{"compound": "Si0.66Al0.15La0.1Mg0.09O1.78 glass", "method": "ML-r2SCAN", "remark": "a learned potential made the glass", "predicted band gap including tail states [eV]": 4.37}
{"compound": "S0.38As0.26Sb0.19Si0.14Te0.03 glass", "method": "ML-r2SCAN+D3", "remark": "a learned potential made the glass", "predicted energy gap excluding band tails [eV]": 1.63}
{"compound": "amorphous Si83Ti10La7 oxide", "method": "ML-r2SCAN", "remark": "a learned potential made the glass", "predicted band gap including tail states [eV]": 3.69}
{"compound": "amorphous Bi23Ge16Si8Te53", "method": "ML-HSE06", "remark": "a learned potential made the glass", "predicted energy gap excluding band tails [eV]": 1.38}